Estimates from a network trained on simulations for known or invented materials:

We ran ML-DFT-r2SCAN on RuGe (Pm-3m, No. 221) and found that its bulk resistivity at room temperature is 7.2 μΩ·cm. We ran ML-DFT-r2SCAN on Sr2Ni2Zn (Immm, No. 71) and found that its bulk resistivity at room temperature is 19.4 μΩ·cm. We ran ML-DFT-r2SCAN on PdGa2 (Cmmm) and found that its bulk resistivity at room temperature is 15.6 μΩ·cm. We ran ML-DFT-r2SCAN on Hf4SnGe3 (Pnma, No. 62) and found that its bulk resistivity at room temperature is 42.1 μΩ·cm. We ran ML-DFT-r2SCAN on BaTa16B17C4 (Cmm2, No. 35) and found that its bulk resistivity at room temperature is 32.6 μΩ·cm. We ran ML-DFT-r2SCAN on Zr2Si2RuN2 (Cmcm, No. 63) and found that its bulk resistivity at room temperature is 44.8 μΩ·cm. When Hf3ClBi (Cmcm, No. 63) is calculated with ML-DFT-r2SCAN, the bulk resistivity at room temperature is 78 μΩ·cm. We ran ML-DFT-r2SCAN on HfPd12Ge3 (P4/mmm) and found that its bulk resistivity at room temperature is 40.4 μΩ·cm. When ThCoSi3 (P2/m, No. 10) is calculated with ML-DFT-r2SCAN, the bulk resistivity at room temperature is 36.5 μΩ·cm. When Ti9Cr2Ga10Ag3 (Immm, No. 71) is calculated with ML-DFT-PBEsol, the bulk resistivity at room temperature is 109 μΩ·cm. We ran ML-PBEsol + spin-orbit coupling on Sc6Te2S (C2/m, No. 12) and found that its bulk resistivity at room temperature is 77 μΩ·cm. When ThB2C2 (P4/mbm, No. 127) is calculated with ML-DFT-r2SCAN, the bulk resistivity at room temperature is 15.6 μΩ·cm. We ran ML-DFT-r2SCAN on HoPdGe (Pnma, No. 62) and found that its bulk resistivity at room temperature is 43.4 μΩ·cm. We ran ML-PBEsol + spin-orbit coupling on Fe2Rh5Al (Pbam, No. 55) and found that its bulk resistivity at room temperature is 36.5 μΩ·cm. We ran ML-DFT-PBEsol on Ti2NbC2N (Immm) and found that its bulk resistivity at room temperature is 16.8 μΩ·cm. We ran ML-DFT-r2SCAN on La2SnSb (Cmcm) and found that its bulk resistivity at room temperature is 68 μΩ·cm. When BaNi2P2 (P21) is calculated with ML-DFT-r2SCAN, the bulk resistivity at room temperature is 53 μΩ·cm. We ran ML-DFT-r2SCAN on Ta3Co3C (Fd-3m) and found that its bulk resistivity at room temperature is 126 μΩ·cm. When Ti3Sn (Pm-3m, No. 221) is calculated with ML-DFT-r2SCAN, the bulk resistivity at room temperature is 66 μΩ·cm. When Ba5Al5Sn (P-6m2) is calculated with ML-DFT-r2SCAN, the bulk resistivity at room temperature is 82 μΩ·cm. We ran ML-DFT-r2SCAN on NbV5C3 (C2/m, No. 12) and found that its bulk resistivity at room temperature is 38.4 μΩ·cm. When MgPt6Al5 (C2/m, No. 12) is calculated with ML-PBEsol + spin-orbit coupling, the bulk resistivity at room temperature is 9.6 μΩ·cm. We ran ML-DFT-r2SCAN on Y5Al5Cu8Au12 (P2/m) and found that its bulk resistivity at room temperature is 28.8 μΩ·cm. When VNi5Pd5Ru (Pmma, No. 51) is calculated with ML-DFT-r2SCAN, the bulk resistivity at room temperature is 20.6 μΩ·cm. We ran ML-PBEsol + spin-orbit coupling on Ba3Y5SbSe7 (I41/amd) and found that its bulk resistivity at room temperature is 35.8 μΩ·cm. When Zr4CoCu (P4/mmm, No. 123) is calculated with ML-DFT-r2SCAN, the bulk resistivity at room temperature is 42.0 μΩ·cm. When CsCuNi3Pd2 (P-3) is calculated with ML-DFT-r2SCAN, the bulk resistivity at room temperature is 21.1 μΩ·cm. When Ba5Ga2Sn (I4/mcm, No. 140) is calculated with ML-DFT-r2SCAN, the bulk resistivity at room temperature is 185 μΩ·cm. When Y3NiPd (R3, No. 146) is calculated with ML-DFT-PBEsol, the bulk resistivity at room temperature is 167 μΩ·cm. When LaCaZr5 (P4/mmm, No. 123) is calculated with ML-PBEsol + spin-orbit coupling, the bulk resistivity at room temperature is 76 μΩ·cm. When Nb5Al2O3 (R-3m, No. 166) is calculated with ML-DFT-r2SCAN, the bulk resistivity at room temperature is 54 μΩ·cm. We ran ML-DFT-PBEsol on Nb6FeAl2 (P-62m, No. 189) and found that its bulk resistivity at room temperature is 53 μΩ·cm.